Sc3BiS2 in #164, S diffusing interstitially, path: the easiest by ML-r2SCAN on a learned potential's paths => migration barrier 0.8 eV
RbMgScTe3 in #11, migration of the Sc vacancy, ion charge: 2, path: the easiest by ML-r2SCAN+rVV10 on a learned potential's paths => migration barrier 1.2 eV
Li3CoMnGaMo2O8 in #3, migration of the Mn vacancy, ion charge: 2, path: the easiest by ML-r2SCAN+U on a learned potential's paths => migration barrier 1.2 eV
Mg5Pd5Sb in #25, Pd diffusing interstitially, path: the easiest by ML-r2SCAN on a learned potential's paths => migration barrier 0.3 eV
Tl3Si5AgO12 in #60, migration of the O vacancy, ion charge: 1, path: the easiest by ML-HSE06 on a learned potential's paths => migration barrier 0.8 eV
Sr3Dy(CN2)2F5 in #8, migration of the Sr vacancy, ion charge: 2, path: the easiest by ML-r2SCAN on a learned potential's paths => migration barrier 1.0 eV
Ca5Ta4O15 in #164, migration of the O vacancy, ion charge: -2, path: the easiest by ML-HSE06 on a learned potential's paths => migration barrier 0.9 eV
Pb4Mn3O10 in Cmce, Pb migration by the vacancy mechanism, charge: 2, path: the easiest by ML-r2SCAN+U on a learned potential's paths => migration barrier 1.8 eV
CuMn3O7 in P-1, Cu migration by the interstitial mechanism, charge: 3, path: the easiest by ML-r2SCAN+U on a learned potential's paths => migration barrier 0.7 eV
RuP3O9 in #166, migration of the Ru vacancy, ion charge: 1, path: the easiest by ML-r2SCAN on a learned potential's paths => migration barrier 2.7 eV
BaRh2As2 in #139, migration of the Ba vacancy, path: the easiest by ML-r2SCAN on a learned potential's paths => migration barrier 1.4 eV
Ba2IrO5 in #62, Ir diffusing interstitially, ion charge: 1, path: the easiest by ML-r2SCAN on a learned potential's paths => migration barrier 1.0 eV